Product: AgGdSn (space group P6_3mc, hexagonal)
ML-estimated longitudinal sound velocity: 3.7 km/s